# Predictions of a model fitted to DFT for materials that may not exist

Task: estimate the ML-r2SCAN result for Ag2BBaS4 in #121.
Answer: compression modulus 63 GPa